Values estimated by a neural network for possibly hypothetical materials (not simulated directly).

IrSi3P3 in R3m, No. 160, temperature: 300
functional: ML-DFT-r2SCAN
isotopically pure average lattice thermal conductivity at room temperature (r2SCAN, BTE): 41 W m⁻¹ K⁻¹

a-Si0.66Zr0.34O2
functional: ML-r²SCAN with HSE06's shift
remark: a learned potential made the glass; this method failed a lab check
predicted optical gap E_opt from Tauc extrapolation: 5.81 eV

a-Te0.62Sb0.21Si0.09Se0.08
functional: ML-r²SCAN+rVV10
remark: a learned potential made the glass
ΔE_f: -0.01 eV/atom

LaBrSe in Cmcm, No. 63, vacant La site
functional: ML-r²SCAN+rVV10 with HSE06 band edges
remark: further charges may be stable
acceptor ionization energy (1-/0): 0.87 eV

InSbBr6 in C2, No. 5
functional: ML-r²SCAN+rVV10
bulk elastic modulus: 13.8 GPa

Sm0.6Al0.4O1.09N0.27/GaAs heterojunction
functional: ML-r²SCAN with hybrid band edges
remark: a learned potential made the glass; this method failed a lab check; 4f levels left out
CBO (Sm0.6Al0.4O1.09N0.27 relative to GaAs): 1.67 eV

As in R-3m, No. 166, isolated Bi solute atom
functional: ML-r²SCAN+rVV10
solution enthalpy referenced to the pure solute element: 0.65 eV

Al0.0625Ga0.9375Sb/InAs on InAs(001)
functional: ML-HSE06 + spin-orbit coupling
remark: this method failed a lab check
CBO (InAs relative to Al0.0625Ga0.9375Sb): -0.94 eV

NaLiSO4 in P31c, No. 159
functional: ML-r²SCAN, averaged at 300 K
avg. m_h*: 7.0 m_0

LiBe2AlTe4 in I-42m
functional: ML-r²SCAN+rVV10
isotopically pure average lattice thermal conductivity at room temperature (r2SCAN, BTE): 18.7 W m⁻¹ K⁻¹

β-Al0.25Ga1.75O3/β-Ga2O3 on β-Al1.5In0.5O3(010)
functional: an ML model of a dielectric-dependent hybrid + spin-orbit coupling
remark: this method failed a lab check
CBO (β-Ga2O3 relative to β-Al0.25Ga1.75O3): -0.25 eV

ScSb3Te6 in P-31c, No. 163
functional: ML-r²SCAN+rVV10
shear modulus: 17.8 GPa

Ba2ScGaO5 in Imma, No. 74
functional: ML-DFT-r2SCAN
high-frequency dielectric constant ε_∞ (r2SCAN): 3.99

NiSi in P2_13, No. 198
functional: ML-DFT-r2SCAN
average linear thermal expansion coefficient at room temperature: 13.7 ppm/K

a-C0.62Ni0.28H0.1 (mass density 1.727 g cm⁻³)
functional: ML-r²SCAN+rVV10
remark: a learned potential made the glass
ΔE_f: 0.46 eV/atom

YTa3O6 in P6322, (10-10) surface
functional: ML-DFT-PBEsol
surface energy: 2.01 J/m2